Surrogate-model predictions

At the ML-r2SCAN+rVV10 level, P63/mmc C(0001) on Cmcm TlI(010) (remark: this method failed a lab check: work of separation) shows a work of interfacial separation of 0.29 J/m^2.

According to ML-r2SCAN+rVV10, the Re(10-10)/Dy(0001) interface has a work of interfacial separation of 4.02 J/m^2.

At the ML-r2SCAN+rVV10 level, I4/mmm In(101) on Pm-3m TbMg(100) shows a work of interfacial separation of 2.27 J/m^2.

According to ML-r2SCAN+rVV10, the TiSi(210)/Cd(10-11) interface has a work of interfacial separation of 1.71 J/m^2.

According to ML-r2SCAN+rVV10, the Ag₃AsS₄(010)/trigonal La₂O₃(0001) interface has a work of interfacial separation of 0.66 J/m^2.

According to ML-r2SCAN+rVV10, P42/mnm V8N(100) on P-3m1 TiSe2(0001) has a work of interfacial separation of 2.62 J/m^2.

At the ML-r2SCAN+rVV10 level, the Ru₂Si(001)/Si(110) interface (remark: this method failed a lab check: work of separation) shows a work of interfacial separation of 4.59 J/m^2.

According to ML-r2SCAN+rVV10, Pm-3m MgAu(100) on Fd-3m LaMg2(110) has a work of interfacial separation of 2.54 J/m^2.

According to ML-r2SCAN+rVV10, the RuAl(111)/Au(110) interface has a work of interfacial separation of 3.46 J/m^2.

At the ML-r2SCAN+rVV10 level, the In(101)/hexagonal GaN(0001)A interface (remark: this method failed a lab check: work of separation) shows a work of interfacial separation of 2.37 J/m^2.

At the ML-r2SCAN+rVV10 level, the FeNi₃(111)/SrSn₂As₂(0001) interface shows a work of interfacial separation of 1.73 J/m^2.

According to ML-r2SCAN+rVV10, Ag(001)/PbWO₄(001) (scheelite type) (remark: this method failed a lab check: a work of adhesion's change between two substrates) has a work of separation (WoS) of 0.63 J/m^2.

According to ML-r2SCAN+rVV10, the Pt₂Si(101)/GeSe(100) interface (remark: this method failed a lab check: work of separation) has a work of interfacial separation of 1.23 J/m^2.

At the ML-r2SCAN+rVV10 level, the Ba₂BiSbO₆(01-12)/LaOCl(001) interface shows a work of interfacial separation of 0.32 J/m^2.

According to ML-r2SCAN+rVV10, the Ta₅Ge₃(110)/Nb₂Se(001) interface has a work of interfacial separation of 2.51 J/m^2.

According to ML-r2SCAN+rVV10, Pnma MoGe2(001) on P63/mmc Mg(10-10) has a work of interfacial separation of 2.16 J/m^2.